Machine-learning estimates for possibly hypothetical materials

ML-r2SCAN predicts that the orthorhombic Hf2 Ho1 Se1 Si4 Ti1 (0 0 1) surface in No. 38 has a surface energy of 0.20 J m⁻². ML-r²SCAN+rVV10 with HSE06 band edges gives Ge₄As₂Te₇(0001) on CdO(100) a band offset VBM(film) − VBM(substrate) of 0.99 eV. ML-r2SCAN predicts that amorphous Si48Hg39Mg13 oxynitride with 32% N (remark: a learned potential made the glass) has an estimated band gap including tail states of 2.11 eV. ML-r²SCAN+rVV10 with HSE06 band edges predicts that HfSe₂(0001) on CaMg₂As₂(0001) has a band offset VBM(film) − VBM(substrate) of -0.78 eV. ML-PBEsol predicts that the tetragonal Nb4 Rh1 Zr1 (1 1 3) surface in No. 123 has a surface energy of 2.33 J m⁻². ML-HSE06 gives monoclinic F3 K1 Rb2 in No. 12 an estimated band gap of 7.86 eV. ML-r2SCAN gives hexagonal Ga1 Ni1 Pt2 Sb2 in No. 194 a bulk modulus B of 143 GPa. ML-HSE06 predicts that O incorporated on the N sublattice in orthorhombic Ge1 N6 Sr7 in No. 60 (remark: further charges may be stable) has a (+/0) level relative to the valence band maximum of 2.20 eV.